compound & space group & case & theory & remark & result \\
\hline
LaSi2BiO7 & I222 & - & ML-r2SCAN+U & - & ΔEf -2.93 eV atom⁻¹ \\
CuNpF6 & Fm-3m & - & ML-DFT-r2SCAN & - & ΔEf -3.12 eV atom⁻¹ \\
LuAgO2 & R-3m & (0001) surface & ML-r2SCAN+rVV10 & - & surface energy 1.36 J/m^2 \\
GaN(10-10) covered by Y5Si3 & - & - & ML-r2SCAN with HSE06 band edges & this method failed a lab check & Schottky barrier Φn 0.85 eV \\
melilite Sr2CoGe2O7 & - & Co and Ge on each other's sites, charge: 0 & ML-r2SCAN+U & - & energy cost of swapping two nearby atoms 1.72 eV \\
PtGe2 & P-1 & (1-22) surface & ML-r2SCAN+rVV10 & - & surface energy 1.06 J/m^2 \\
SrLiBSe4 & I4/mcm & - & ML-DFT-r2SCAN & - & modulus of rigidity (G) 16.7 GPa \\
Bi3AsSe3 & P21/m & As_Bi, in the growth that favours it most & ML-r2SCAN with HSE06 band edges & further charges may be stable & E_form (EF at midgap) 0.27 eV \\